Output of a DFT surrogate for materials that may not exist

[ML-r²SCAN] amorphous Co77Be14Nb4C5 (remark: a learned potential made the glass): ρ = 8.17 g/cm^3
[ML-r²SCAN] melt-quenched amorphous Fe48P33B11Ta8 (remark: a learned potential made the glass): ρ = 7.34 g/cm^3
[ML-r²SCAN] a-Ti65Ni19Hf16 (remark: a learned potential made the glass): ρ = 7.10 g/cm^3
[ML-r²SCAN] amorphous N48P39C13 (remark: a learned potential made the glass): ρ = 3.19 g/cm^3